Estimates for ideal, clean interfaces

crystal, theory, remark, work of separation [J/m²]
GeS(100) [Pnma] covered by RuAl(110) [Pm-3m], ML-r²SCAN+rVV10, this method failed a lab check: work of separation, 1.68